Estimated by a model fitted to DFT

Pnma Cr3C2(001) on Immm RbO(001) | ML-estimated r²SCAN+rVV10 (remark: this method failed a lab check: work of separation) | ideal work of separation (W_sep) 0.51 J/m^2